Machine-learning estimates, not calculations

Fm-3m Pb(111) on Pm-3m CsPbF3(100) by ML-estimated r²SCAN+rVV10 (remark: this method failed a lab check: work of separation) → ideal work of separation (W_sep) 0.35 J m-2
film of cubic La(110) on MAX-phase Ti2GaN(0001) by ML-estimated r²SCAN+rVV10 → ideal work of separation (W_sep) 2.72 J m-2
Im-3m Mo(110) on I-42d CuPN2(100) by ML-estimated r²SCAN+rVV10 (remark: this method failed a lab check: work of separation) → ideal work of separation (W_sep) 3.46 J m-2
film of hexagonal Ru7B3(10-10) on cubic CaO(100) by ML-estimated r²SCAN+rVV10 (remark: this method failed a lab check: work of separation) → ideal work of separation (W_sep) 1.45 J m-2